{"compound": "magnesium scandium rhodium sulfide (MgScRhS4)", "space_group": "P-3", "system": "S_i defect, under the most favorable growth conditions for the defect", "method": "ML-r²SCAN with HSE06 band edges", "remark": "further charges may be stable", "defect formation energy with EF halfway between the VBM and CBM [eV]": 1.61}
{"compound": "barium copper vanadium oxide (BaCuV2O7)", "space_group": "Pnma", "system": "Ti_V defect", "method": "an ML model of the study of a defect (r²SCAN, against HSE06's band edges)", "remark": "further charges may be stable", "formation energy of the defect with the Fermi level at mid-gap, under growth conditions that favour it [eV]": 1.54}
{"compound": "Sr3MgSb2O9", "space_group": "P6_3/mmc", "system": "V_Sb defect, under the most favorable growth conditions for the defect", "method": "ML-r²SCAN with HSE06 band edges", "remark": "further charges may be stable", "defect formation energy with EF halfway between the VBM and CBM [eV]": 4.31}
{"compound": "ordered Mg0.5Zn0.5O", "space_group": "P3m1", "system": "P_O defect", "method": "an ML model of the study of a defect (r²SCAN, against HSE06's band edges)", "remark": "further charges may be stable", "formation energy of the defect with the Fermi level at mid-gap, under growth conditions that favour it [eV]": 3.46}
{"compound": "ordered In0.75Al0.25As", "space_group": "P-43m", "system": "Pt_In defect, under the most favorable growth conditions for the defect", "method": "ML-r²SCAN+rVV10 with HSE06 band edges", "remark": "further charges may be stable", "defect formation energy with EF halfway between the VBM and CBM [eV]": 2.73}
{"compound": "olivine-type Mg2GeS4", "system": "Ge_Mg defect, under the most favorable growth conditions for the defect", "method": "ML-r²SCAN with HSE06 band edges", "remark": "further charges may be stable", "defect formation energy with EF halfway between the VBM and CBM [eV]": 0.67}
{"compound": "La3AgGeSe7", "space_group": "P6_3", "system": "Ag_La defect, under the most favorable growth conditions for the defect", "method": "ML-r²SCAN with HSE06 band edges", "remark": "further charges may be stable", "defect formation energy with EF halfway between the VBM and CBM [eV]": 0.90}
{"compound": "barium peroxide", "space_group": "I4/mmm", "system": "F_O defect", "method": "an ML model of the study of a defect (r²SCAN, against HSE06's band edges)", "remark": "further charges may be stable", "formation energy of the defect with the Fermi level at mid-gap, under growth conditions that favour it [eV]": 0.65}
{"compound": "hafnium tin sulfide (HfSnS3)", "space_group": "Pnma", "system": "Si_Sn defect, under the most favorable growth conditions for the defect", "method": "ML-r²SCAN+rVV10 with HSE06 band edges", "remark": "further charges may be stable", "defect formation energy with EF halfway between the VBM and CBM [eV]": 1.36}
{"compound": "Y6GeSe11", "space_group": "P2_1", "system": "Tm_Y defect, under the most favorable growth conditions for the defect", "method": "ML-r²SCAN with HSE06 band edges", "remark": "further charges may be stable", "defect formation energy with EF halfway between the VBM and CBM [eV]": 0.03}
{"compound": "magnesium beryllium indium selenide (Mg5Be5In4Se16)", "space_group": "I-4m2", "system": "In_Mg defect", "method": "an ML model of the study of a defect (r²SCAN, against HSE06's band edges, with one trapped carrier's self-interaction removed)", "remark": "further charges may be stable", "formation energy of the defect with the Fermi level at mid-gap, under growth conditions that favour it [eV]": -0.23}
{"compound": "β-beryllium oxide", "system": "Cu_Be defect, under the most favorable growth conditions for the defect", "method": "ML-r²SCAN with HSE06 band edges", "remark": "further charges may be stable", "defect formation energy with EF halfway between the VBM and CBM [eV]": 1.65}
{"compound": "dicalcium silicide", "space_group": "Pnma", "system": "La_Ca defect, under the most favorable growth conditions for the defect", "method": "ML-r²SCAN with HSE06 band edges", "remark": "further charges may be stable", "defect formation energy with EF halfway between the VBM and CBM [eV]": 0.02}
{"compound": "boron carbide", "space_group": "Cm", "system": "Fe_C defect", "method": "an ML model of the study of a defect (r²SCAN, against HSE06's band edges)", "remark": "further charges may be stable", "formation energy of the defect with the Fermi level at mid-gap, under growth conditions that favour it [eV]": 3.52}
{"compound": "NaCuZnTe2", "space_group": "P3m1", "system": "Sn on Te's site, in the growth that favours it most", "method": "ML-r²SCAN+rVV10 with HSE06 band edges", "remark": "further charges may be stable", "defect formation energy with EF halfway between the VBM and CBM [eV]": 1.86}
{"compound": "silicon disulfide", "space_group": "P2_1/c", "system": "Mn_Si defect, under the most favorable growth conditions for the defect", "method": "ML-r²SCAN with HSE06 band edges", "remark": "further charges may be stable", "defect formation energy with EF halfway between the VBM and CBM [eV]": 1.05}